{"formula": "potassium sodium tungsten iodide KNaWI₆", "sg": "P3̄", "case": "temperature: 300 K", "xc": "ML-r2SCAN", "percentage share of four-phonon interactions in the scattering of heat-conducting phonons": 14.7}
{"formula": "CoPdF6", "sg": "Cm", "case": "at 300 K", "xc": "ML-r2SCAN", "percentage share of four-phonon interactions in the scattering of heat-conducting phonons": 8.7}
{"formula": "SrBa₂Si₄B₂O₁₄", "sg": "I4̄2m", "case": "temperature: 300 K", "xc": "ML-r2SCAN", "percentage share of four-phonon interactions in the scattering of heat-conducting phonons": 14.5}
{"formula": "strontium yttrium silver selenide SrYAgSe₃", "sg": "Pnma", "case": "temperature: 300 K", "xc": "ML-r²SCAN+rVV10", "percentage share of four-phonon interactions in the scattering of heat-conducting phonons": 10.6}
{"formula": "Y3CuSiSe7", "sg": "Pmmm", "case": "at 300 K", "xc": "ML-r2SCAN", "percentage share of four-phonon interactions in the scattering of heat-conducting phonons": 9.5}
{"formula": "Sb₂PdO₄", "sg": "P4/ncc", "case": "temperature: 300 K", "xc": "ML-r2SCAN", "percentage share of four-phonon interactions in the scattering of heat-conducting phonons": 7.5}
{"formula": "BaZnOS", "sg": "Cmc21", "case": "at 300 K", "xc": "ML-r2SCAN", "percentage share of four-phonon interactions in the scattering of heat-conducting phonons": 8.3}
{"formula": "calcium zinc sulfide Ca₂ZnS₃", "sg": "P3̄m1", "case": "temperature: 300 K", "xc": "ML-r2SCAN", "percentage share of four-phonon interactions in the scattering of heat-conducting phonons": 19.7}